Within ML-r2SCAN, Pd with K in solid solution (900 K) is found to have a grain boundary segregation free energy of -0.90 eV.
Within ML-r2SCAN, Ni with Nb in solid solution (450 K) is found to have a grain boundary segregation free energy of -0.62 eV.
Within ML-r2SCAN, O in Ru at 600 K is found to have a grain boundary segregation free energy of -1.46 eV.
Within ML-r2SCAN, Ag with Se in solid solution (900 K) is found to have a grain boundary segregation free energy of -0.30 eV.
Within ML-r2SCAN, Ti with Zr in solid solution (900 K) is found to have a grain boundary segregation free energy of -0.16 eV.
Within ML-r2SCAN, Al with Be in solid solution (650 K) is found to have a grain boundary segregation free energy of -0.37 eV.
As-doped hcp-Co at 550 K was studied in ML-r2SCAN, where its grain boundary segregation free energy equals -0.51 eV.
Ti with Hf in solid solution (650 K) was studied in ML-r2SCAN, where its grain boundary segregation free energy equals -0.14 eV.